Calculated results with some random noise added

β-Ga2O3, complex of the C_O substitutional defect and one Li atom in an interstitial position at nearest-neighbour separation; approximate HSE06 (remark: the host may rearrange around C_O–Li_i(+3); the host may rearrange around C_O–Li_i(+4)); E_C − ε(+4/+3): 2.72 eV